Provenance: each value below was estimated by a machine-learned model emulating the named method, and none was calculated or measured. Some random noise has been added.

Applied to the NiAl(110)/TaN(11-20) (ε-TaN structure) interface after the addition of 1/2 ML of C (remark: not checked against measurements), ML-estimated r2SCAN gives the relaxed separation energy per unit area as 1.03 J/m².
In the ML-estimated r2SCAN description of Zn on the Si sublattice at the plane of contact between NbIr and Si(001) (remark: an idealized interface), the segregation energy (dopant energy at the best interface site minus that inside the semiconductor) is about -2.9 eV.
For reference, the ML-estimated HSE06 defect-pair binding energy (all species neutral, positive for attraction) for the nearest-neighbour pair of Cu at an interstitial site and Si at a site normally held by O in fluorite CeO2 is 1.9 eV.
Estimated best-site segregation energy (interface minus semiconductor interior) for interstitial vanadium at the Mo3Ge/Si(110) interface (remark: an idealized interface) (ML-estimated r2SCAN): -3.0 eV.
What does ML-estimated HSE06 give for the binding energy (neutral pair relative to its separate neutral parts, positive if bound) of an interstitial O atom adjacent to an interstitial O atom in HfZrO4? -0.3 eV.
ML-estimated HSE06 puts the pair binding strength (energy by which the neutral pair lies below its separate neutral constituents) for a defect pair in SiO2 with the Cu interstitial next to substitutional Se on the O site at 0.23 eV.
Turning to an extra B atom between lattice sites as a nearest neighbour of one Ni atom in an interstitial position in TiO2 (I41/amd), the ML-estimated HSE06 complex binding energy (sum of the two neutral formation energies minus that of the neutral pair) amounts to about -0.19 eV.
According to ML-estimated HSE06, the binding energy (cost of moving the two defects far apart, all species neutral) for the Sb-on-Se substitution in the first coordination shell of the F-on-Se substitution in ZnSe (F-43m) equals 2.13 eV.
Density functional theory with ML-estimated r2SCAN puts the relaxed adhesion energy (work per area to split the interface, minimized over which surface keeps the impurity) for Pb(111) on Hf-ended aluminium diboride-type HfB2(0001) with 5.2 atoms/nm² of Cl trapped beneath the film (remark: not checked against measurements) at 0.2 J/m².
ML-estimated HSE06 | Cr on the Al sublattice next to Cl substituting for N in wurtzite AlN (remark: all defects neutral) | defect-defect binding energy | 1.15 eV
ML-estimated r2SCAN predicts the interface segregation energy (lowest-energy interface site minus semiconductor bulk site) for a single Nb interstitial in the interfacial region of amorphous Si0.6Ca0.4O1.16N0.29/SiGe(001) (remark: an idealized interface; a learned potential made the glass) to be -2.1 eV.
As for Ir(111) bonded to V-ended VB2(0001) (aluminium diboride structure) with 1/3 ML of Cl in between (remark: this method has passed no lab check, and failed one on pairs that react), the relaxed work of adhesion with ML-estimated r2SCAN+rVV10 comes out at 0.4 J/m².
Entry for fluorite CeO2 containing Zr at an interstitial site and one Zn atom in an interstitial position as nearest neighbours: ML-estimated HSE06 binding energy (neutral pair relative to its separate neutral parts, positive if bound) = about 0.8 eV.
This section concerns Sn occupying one Si site at the buried interface of Ti2In5 (relaxed from COD 7222709)-covered Si(001) (remark: an idealized interface), whose minimum segregation energy (interface minus semiconductor interior, at the most favourable site) in ML-estimated r2SCAN is -1.12 eV.
Going by ML-estimated HSE06, the incremental interstitial binding energy for a complex of one vacancy and three Se on adjoining lattice sites in silicon after capturing an interstitial Ta atom (remark: all defects neutral) should be 1.6 eV.
Evaluating the neutral-pair binding energy (positive when the pair is more stable than its separate neutral parts) for La occupying one Ge site next to a substitutional vanadium atom in germanium with ML-estimated HSE06 gives about 2.5 eV.
For a layer of Rh(001) on a substrate of polar orthorhombic hafnia-type HfO2(100) with Cl at a coverage of 0.23 ML sandwiched between them (remark: not checked against measurements), the interfacial work of separation (both surfaces relaxed, impurity retained by the one that binds it more strongly) expected from ML-estimated r2SCAN is 0.22 J/m2.
For a system consisting of Sb(0001) in contact with Hf-ended aluminium diboride-type HfB2(0001) across an interface containing an amount of H equivalent to 1.29 ML (remark: not checked against measurements), the ML-estimated r2SCAN relaxed separation work (lower of the values for leaving the impurity on the film or on the substrate) is 0.9 J/m2.
